Machine-learned estimates follow: all values approximate what the named method would give, and none is a calculation or measurement. Some random noise has been added.

In the ML-estimated HSE06 description of the Ru_Si substitutional defect directly beside Y occupying one Ge site in SiGe, the pair stabilization energy (energy saved by combining two neutral defects into a neutral complex) is about 1.7 eV.
At the ML-estimated HSE06 level, the neutral binding energy (referenced to the two isolated neutral defects, positive if pairing is favoured) for a single W atom replacing Si and the Hf interstitial on neighbouring sites in Si is about 2.3 eV.
If you need the interstitial binding energy (relative to the existing neutral cluster and a distant neutral interstitial, positive if bound) for an interstitial Cl atom held at the vacancy-dopant cluster AsV in silicon, ML-estimated HSE06 gives about 3.79 eV.
With the ML-estimated HSE06 functional, the binding energy (energy released when two neutral defects form a neutral pair) for a substitutional Mo atom and substitutional Cl side by side in Si works out to about 2.2 eV.
With the ML-estimated HSE06 functional, the association energy (energy released on pairing, with all species neutral) for Si substituting for Ge immediately neighbouring an interstitial Pt atom in Ge works out to 0.2 eV.
Within the ML-estimated HSE06 approximation, the interstitial trapping energy (energy before capture minus energy after, neutral charge states throughout) for one Mo atom in an interstitial position added to the vacancy-dopant cluster Mg3V in Ge (Fd-3m) takes the value 2.8 eV.
ML-estimated HSE06 binding energy (energy released when two neutral defects form a neutral pair) for a single Mn interstitial immediately neighbouring one vanadium atom in place of a host Ge atom in SiGe, ordered as zinc blende (the real alloy is random): about 1.9 eV.
Within ML-estimated HSE06, the interstitial trapping energy for one O atom in an interstitial position held at the dopant-decorated vacancy SnV in germanium (remark: all defects neutral) comes to 1.51 eV.
The ML-estimated HSE06 result for the cluster binding energy (isolated neutral vacancy and dopants minus the neutral cluster) of a cluster of one Mg and one Bi substituted next to a vacancy in Ge (Fd-3m) is 3.7 eV.
Within the ML-estimated HSE06 approximation, the neutral-pair binding energy for an interstitial Pt atom next to the Al interstitial in Ge (Fd-3m) takes the value 1.4 eV.
We report the ML-estimated HSE06 neutral binding energy (referenced to the two isolated neutral defects, positive if pairing is favoured) for one Ba atom in place of a host Ge atom adjacent to Mn on a host lattice site in germanium as 1.53 eV.
The value we adopt for the ML-estimated HSE06 neutral-pair binding energy (positive when the pair is more stable than its separate neutral parts) of a pair of adjacent defects in germanium comprising Au at an interstitial site and a single Ni atom replacing Ge is 1.0 eV.
In this work, the trapping energy (energy released when the neutral cluster binds one more neutral interstitial) for one Ag atom in an interstitial position added to a complex of one vacancy and one Se on adjoining lattice sites in silicon at the ML-estimated HSE06 level is about 4.3 eV.
Note on a single Cd atom replacing Si and the Cu interstitial on neighbouring sites in Si (Fd-3m): neutral complex binding energy with ML-estimated HSE06 is 1.52 eV.
Property: stepwise interstitial binding energy; system: an interstitial Ru atom bound to the dopant-decorated vacancy Te2V in silicon (remark: all defects neutral); ML-estimated HSE06 value: 2.1 eV.
ML-estimated HSE06 predicts the neutral-pair binding energy for the nearest-neighbour configuration of the W-on-Si substitution and the H_i defect in silicon to be 2.1 eV.
If ML-estimated HSE06 is used for Si containing an interstitial Ag atom attached to a dopant-vacancy complex of composition In4V, the resulting capture energy (drop in energy on adding one neutral interstitial to the neutral cluster) is about 1.98 eV.
Going by ML-estimated HSE06, the capture energy (drop in energy on adding one neutral interstitial to the neutral cluster) for the vanadium interstitial added to a cluster of one Sb substituted next to a vacancy in Si should be 2.8 eV.
